Task: estimate the ML-r²SCAN result for Be2CdF7Na in No. 74.
Answer: hole density-of-states effective mass 11.2 m_e

Q: What does ML-r²SCAN give for CsKNpO4 in No. 107 (for T = 300 K)?
A: The volumetric specific heat at constant volume is 1.88 MJ/(m³ K).

Task: estimate the ML-HSE result for Cu3Mg3O16Te2 in No. 1.
Answer: estimated band gap with SOC 1.94 eV

Q: What does ML-r²SCAN give for Co3In16Sc4 in No. 123?
A: The absorptive part of the interband relative permittivity at 2 eV is 28.4.

Q: What does ML-r²SCAN+rVV10 shifted to the HSE06 gap give for Ba4Ca2MgSb6Sr2 in No. 72?
A: The maximum theoretical PV efficiency for a 0.5-micrometer-thick absorber (direct absorption only) is 23.9 %.

Q: What does ML-r²SCAN give for AlTa4Te5 in No. 12?
A: The Poisson ratio is 0.227.

Q: What does ML-HSE06 with spin–orbit coupling give for the ZnSeTe (Te content 50%)/InAsP (P content 75%) interface (substrate: In0.375Al0.625Sb(110))?
A: The estimated bandgap of the first layer is 0.68 eV.

Q: What does ML-r²SCAN with spin–orbit coupling give for C14H10Ba2P2 in No. 14?
A: The SOC-induced valence-band spin splitting is 0.00 meV.

Task: estimate the ML-r²SCAN result for Fe2TiSn in I4mm.
Answer: vibrational free energy F_vib at T = 298 K -11 meV atom⁻¹

Q: What does ML-r²SCAN give for Al3Ca2Zr in No. 123?
A: The DOS at the Fermi level is 0.423 per eV per atom.

Q: What does ML-r²SCAN give for Fe3RuPd2 in Cmmm?
A: The quasi-static Q_LSPR (−ε1/ε2) at 633 nm is 0.10.

Task: estimate the ML-r²SCAN result for Al3CuHf6Pd2 in No. 166.
Answer: cohesion energy 5.53 eV per atom

Q: What does ML-r²SCAN give for MgMnY in No. 12?
A: The Re εr at 633 nm wavelength is -5.5.

Task: estimate the ML-r²SCAN+rVV10 result for ordered Ba1.5Sr1.5GaN in No. 194.
Answer: stiffness coefficient c11 58 GPa

Q: What does ML-r²SCAN give for Ag15Sc in No. 123?
A: The magnetic moment is 0.000 μB/atom.

Task: estimate the ML-r²SCAN result for AgGa3Nd in No. 107.
Answer: speed of longitudinal sound waves 4.18 km s⁻¹